Neural-network predictions for materials that may not exist (not simulated directly):

At the ML-DD-RSH-CAM level, Se replacing O in LiCuCO$_{3}$ in P2$_{1}$/c (remark: further charges may be stable) shows a (0/−) CTL above the VBM of 3.87 eV.

At the ML-r2SCAN with HSE06 band edges level, a Si interstitial in CaSiAs$_{2}$S$_{6}$ in Cm (remark: further charges may be stable) shows a (0/−) CTL above the VBM of 2.05 eV.